{"compound": "film of MgAg(100) [Pm-3m] on Ba3As2O8(0001) [R-3m]", "method": "ML-r²SCAN+rVV10 with HSE06 band edges", "remark": "this method failed a lab check", "electron barrier [eV]": 1.06}
{"compound": "film of NbRu(101) [P4/mmm] on KNdTe2(10-14) [R-3m]", "method": "ML-r²SCAN+rVV10 with HSE06 band edges", "remark": "this method failed a lab check; 4f levels left out", "electron barrier [eV]": 0.35}
{"compound": "film of Ni3P(110) [I-4] on KErS2(10-14) [R-3m]", "method": "ML-r²SCAN+rVV10 with HSE06 band edges", "remark": "this method failed a lab check; 4f levels left out", "electron barrier [eV]": 1.23}
{"compound": "film of Zr3AlN(001) [Cmcm] on Ca3AsN(110) [Pnma]", "method": "ML-r²SCAN+rVV10 with HSE06 band edges", "remark": "this method failed a lab check", "electron barrier [eV]": 0.73}
{"compound": "film of Co(100) [Fm-3m] on ZnS(110) [F-43m]", "method": "ML-r²SCAN+rVV10 with HSE06 band edges", "remark": "this method failed a lab check", "electron barrier [eV]": 1.23}
{"compound": "Pa-3 PdAs2(100) on I-4 ZnIn2Se4(100)", "method": "ML-r²SCAN+rVV10 with HSE06 band edges", "remark": "this method failed a lab check", "electron barrier [eV]": 0.69}
{"compound": "film of HfN(100) [Fm-3m] on YF3(101) [Pnma]", "method": "ML-r²SCAN+rVV10 with HSE06 band edges", "remark": "this method failed a lab check", "electron barrier [eV]": 2.02}
{"compound": "film of HfSi2(010) [Cmcm] on BiOF(001) [P4/nmm]", "method": "ML-r²SCAN+rVV10 with HSE06 band edges", "remark": "this method failed a lab check", "electron barrier [eV]": 0.36}
{"compound": "film of CuAl(001) [C2/m] on ZnSnSb2(100) [I-42d]", "method": "ML-r²SCAN+rVV10 with HSE06 band edges", "remark": "this method failed a lab check", "electron barrier [eV]": 0.36}
{"compound": "film of NbRh3(110) [Pm-3m] on SrAgP(10-14) [P6_3/mmc], lattice match 2", "method": "ML-r²SCAN+rVV10 with HSE06 band edges", "remark": "this method failed a lab check", "electron barrier [eV]": 0.76}
{"compound": "film of TbHg(111) [Pm-3m] on TlBiTe2(0001) [R-3m]", "method": "ML-r²SCAN+rVV10 with HSE06 band edges", "remark": "this method failed a lab check; 4f levels left out", "electron barrier [eV]": -0.50}
{"compound": "Fm-3m VN(100) on Pn-3m Cu2O(110)", "method": "ML-r²SCAN+rVV10 with HSE06 band edges", "remark": "this method failed a lab check", "electron barrier [eV]": 0.80}